Surrogate-model predictions for known or invented materials (not calculations)

With ML-r2SCAN shifted to the HSE06 gap, we obtain for Sr2YAg3Se3S2 [P21/m] an efficiency of an ideal solar cell 0.5 μm thick by direct absorption of 18 %.
Calculations on Ca₃Mg₂NiSe₂O₁₂ [C2/c] with ML-r2SCAN shifted to the HSE06 gap yield an efficiency of an ideal solar cell 0.5 μm thick by direct absorption of 0 %.
With ML-r2SCAN shifted to the HSE06 gap, we obtain for Na₇FeF₁₂ [R3] an efficiency of an ideal solar cell 0.5 μm thick by direct absorption of 4 %.
Calculations on MgBaCu₂F₈ [C2] with ML-r2SCAN shifted to the HSE06 gap yield an efficiency of an ideal solar cell 0.5 μm thick by direct absorption of 0 %.
Calculations on NaGeAsO₄ [Pnma] with ML-r2SCAN+U shifted to the HSE06 gap yield an efficiency of an ideal solar cell 0.5 μm thick by direct absorption of 0 %.
Calculations on K₃NpO₂F₄ [Cmc2₁] with ML-r2SCAN+rVV10 shifted to the HSE06 gap yield an efficiency of an ideal solar cell 0.5 μm thick by direct absorption of 0 %.
With ML-r2SCAN shifted to the HSE06 gap, we obtain for Ba2Hf3O8 [C2/m] an efficiency of an ideal solar cell 0.5 μm thick by direct absorption of 0 %.
With ML-r2SCAN+rVV10 shifted to the HSE06 gap, we obtain for C₁₀H₁₅SbO₂Se [P-1] an efficiency of an ideal solar cell 0.5 μm thick by direct absorption of 0 %.
Calculations on K2La3Br9 [C2/m] with ML-r2SCAN+rVV10 shifted to the HSE06 gap yield an efficiency of an ideal solar cell 0.5 μm thick by direct absorption of 20 %.
Calculations on C₇H₁₂NaNO₃S [C2] with ML-r2SCAN+rVV10 shifted to the HSE06 gap yield an efficiency of an ideal solar cell 0.5 μm thick by direct absorption of 0 %.
Calculations on Ba₂GeC₂ [P2₁/c] with ML-r2SCAN+rVV10 shifted to the HSE06 gap yield an efficiency of an ideal solar cell 0.5 μm thick by direct absorption of 21 %.
With ML-r2SCAN shifted to the HSE06 gap, we obtain for SrZn₃Au₂O₇ [P6₃mc] an efficiency of an ideal solar cell 0.5 μm thick by direct absorption of 3 %.
Calculations on LiZrAlF8 [C2/c] with ML-r2SCAN shifted to the HSE06 gap yield an efficiency of an ideal solar cell 0.5 μm thick by direct absorption of 0 %.
Calculations on Zn₄Te₃H₂O₆ [P2₁2₁2₁] with ML-r2SCAN+rVV10 shifted to the HSE06 gap yield an efficiency of an ideal solar cell 0.5 μm thick by direct absorption of 2 %.
With ML-r2SCAN+rVV10 shifted to the HSE06 gap, we obtain for Ba8Sb3PCl4 [R-3m] an efficiency of an ideal solar cell 0.5 μm thick by direct absorption of 31 %.
Calculations on Cs3Pr2Nd2GdF18 [P-1] with ML-r2SCAN shifted to the HSE06 gap yield an efficiency of an ideal solar cell 0.5 μm thick by direct absorption of 0 %.
Calculations on BaPtF₆ [P2₁/c] with ML-r2SCAN shifted to the HSE06 gap yield an efficiency of an ideal solar cell 0.5 μm thick by direct absorption of 0 %.
Calculations on RbVO2(ClO3)2 [P-1] with ML-r2SCAN shifted to the HSE06 gap yield an efficiency of an ideal solar cell 0.5 μm thick by direct absorption of 2 %.
With ML-r2SCAN+rVV10 shifted to the HSE06 gap, we obtain for Hg3Te2Br2 [C2/c] an efficiency of an ideal solar cell 0.5 μm thick by direct absorption of 10 %.
With ML-r2SCAN+rVV10 shifted to the HSE06 gap, we obtain for Cs₂BeGeTe₄ [Cc] an efficiency of an ideal solar cell 0.5 μm thick by direct absorption of 21 %.
Calculations on C₈H₁₈Br₄Si₂ [P-1] with ML-r2SCAN+rVV10 shifted to the HSE06 gap yield an efficiency of an ideal solar cell 0.5 μm thick by direct absorption of 0 %.
With ML-r2SCAN shifted to the HSE06 gap, we obtain for LiBa₂IO₆ [Fm-3m] an efficiency of an ideal solar cell 0.5 μm thick by direct absorption of 0 %.
Calculations on BaTiF₆ [C2/m] with ML-r2SCAN shifted to the HSE06 gap yield an efficiency of an ideal solar cell 0.5 μm thick by direct absorption of 0 %.
Calculations on C12H12FIO2 [Pm] with ML-r2SCAN+rVV10 shifted to the HSE06 gap yield an efficiency of an ideal solar cell 0.5 μm thick by direct absorption of 0 %.